Machine-learning estimates for known or invented materials (not simulated directly):

The (0001) surface plane of cerium magnesium zirconium nitride CeMgZr$_3$N$_6$ (space group R3m, rhombohedral) (from the bulk band edges) was studied in ML-hybrid DFT (HSE06), where its VBM depth below vacuum equals 4.7 eV. the Pd$_2$B–InGaP$_2$(110) interface was studied in ML-DFT (r2SCAN), where its energy per unit interface area equals 0.4 J/m^2. Rb4BiSb(BrO3)10 (space group C2) was studied in ML-HSE06 with spin-orbit coupling, where its predicted bandgap energy equals 4.4 eV. Within ML-r2SCAN+rVV10 with HSE06 band edges, Ni(111) on CeO2(110) (fluorite structure) is found to have a Φ$_{Bn}$ of 0.9 eV. Within ML-r2SCAN with HSE06 band edges, Te on Ta's site in YMg3Ta13O37 (space group C2) (in the growth that favours it most) (remark: further charges may be stable) is found to have a defect formation energy at mid-gap of 0.7 eV. Within ML-r2SCAN+rVV10, amorphous Ti39Zr31Hf30 oxide (remark: a learned potential made the glass) is found to have an E of 136 GPa. Within ML-DFT (r2SCAN), the (100) surface plane of Sc$_4$CuNi$_5$Ru intermetallic (space group C2/m, monoclinic) is found to have a work function Φ of 3.6 eV. Within ML-r2SCAN with HSE06 band edges, TiPt8 on AlN(000-1) (remark: this method failed a lab check) is found to have a Φ$_{Bn}$ of 2.6 eV. Within ML-DFT (r2SCAN), the (010) surface of Na5Li10Al2FeO12 (space group Pc) is found to have a surface energy per unit area of 0.9 J/m^2. a KNbO$_3$/BiScO$_3$ heterostructure (substrate: LaGa$_{0.5}$Y$_{0.5}$O$_3$(001)) was studied in an ML model of a dielectric-dependent hybrid + spin-orbit coupling (remark: this method failed a lab check), where its valence band lineup (first layer measured from the second layer) equals -0.5 eV. the niobium iron cobalt antimonide Nb$_2$FeCo$_2$Sb$_3$ (space group Amm2, orthorhombic) was studied in ML-DFT (r2SCAN), where its plasma frequency ω$_p$ equals 1.8 eV. Within ML-DFT (r2SCAN), LaCaPdY intermetallic (space group F-43m, cubic) is found to have a plasma frequency ω$_p$ of 2.6 eV. the Pt$_3$Sn(111)/single-layer MoSe$_2$ junction was studied in ML-r2SCAN+rVV10, where its energy per unit area to separate the interface into unrelaxed slabs equals 0.9 J/m^2. Sn-Zn-In-Al-O glass (cation ratio Sn:Zn:In:Al = 73:12:8:7) was studied in ML-r2SCAN+rVV10 (remark: a learned potential made the glass), where its E equals 127 GPa. Within ML-DFT (r2SCAN), the (110) surface plane of hafnium zirconium nitride HfZrN (space group Pmn2$_1$, orthorhombic) is found to have a work function Φ of 3.3 eV. Within ML-hybrid DFT (HSE06), caesium telluride (space group Fm-3m, cubic) is found to have an ε$_∞$ of 3.4.